## triclinic FeCuRbF6 (P1)
ML-r2SCAN+U results
m*_DOS (electrons): 17.1 m0

## monoclinic InTaP2O12S (Cc)
ML-DFT-r2SCAN results
m*_DOS (electrons): 6.0 m0

## tetragonal CaKYF6 (P42nm)
ML-DFT-r2SCAN results
m*_DOS (electrons): 0.60 m0

## NaSbPa2O8 (I-4)
ML-DFT-r2SCAN results
m*_DOS (electrons): 9.3 m0

## tetragonal Bi2TlNp2Rb4O13 (I4/mmm)
ML-DFT-r2SCAN results
m*_DOS (electrons): 11.6 m0

## Ba3CaNb2Ge2O13 (P-1)
ML-DFT-r2SCAN results
m*_DOS (electrons): 4.5 m0

## YAl3(LuO3)4 (R32)
ML-DFT-r2SCAN results
m*_DOS (electrons): 0.51 m0

## monoclinic BiCeRb2Te4 (P2/m)
ML-r2SCAN+rVV10 results
m*_DOS (electrons): 1.11 m0

## orthorhombic PdLiGeO4 (Imma)
ML-DFT-r2SCAN results
m*_DOS (electrons): 1.29 m0

## tetragonal Mg2BiNaF8 (I4/mmm)
ML-DFT-r2SCAN results
m*_DOS (electrons): 3.0 m0

## orthorhombic Be3MgB4Se14 (Pbcm)
ML-DFT-r2SCAN results
m*_DOS (electrons): 1.82 m0

## cubic Ir2Ni5Nb2Mn2O20 (P213)
ML-r2SCAN+U results
m*_DOS (electrons): 8.4 m0

## orthorhombic CoNaBr3 (Pnma)
ML-r2SCAN+U+rVV10 results
m*_DOS (electrons): 15.1 m0

## trigonal V2CdO6 (P-31m)
ML-DFT-r2SCAN results
m*_DOS (electrons): 5.2 m0

## SnIr2S5 (P2/m)
ML-r2SCAN+rVV10 results
m*_DOS (electrons): 2.14 m0

## trigonal Al2AgKI8 (P-3)
ML-r2SCAN+rVV10 results
m*_DOS (electrons): 0.51 m0

## triclinic V2CaO4 (P-1)
ML-r2SCAN+U results
m*_DOS (electrons): 9.7 m0

## monoclinic Sn2PuO6 (C2/m)
ML-DFT-r2SCAN results
m*_DOS (electrons): 6.7 m0

## monoclinic UCs2TeO7 (C2/c)
ML-DFT-r2SCAN results
m*_DOS (electrons): 21.9 m0

## monoclinic Co2Cs3IBr6 (P21)
ML-r2SCAN+U+rVV10 results
m*_DOS (electrons): 16.2 m0

## trigonal Mo2InCsO8 (P-3m1)
ML-DFT-r2SCAN results
m*_DOS (electrons): 10.6 m0

## triclinic Nb2Li3Rb3Cl2O7 (P-1)
ML-r2SCAN+rVV10 results
m*_DOS (electrons): 4.4 m0

## triclinic Ag8TiSe2O4 (P1)
ML-DFT-r2SCAN results
m*_DOS (electrons): 0.42 m0

## tetragonal ZrLa2N2O2 (I4/mmm)
ML-DFT-r2SCAN results
m*_DOS (electrons): 0.75 m0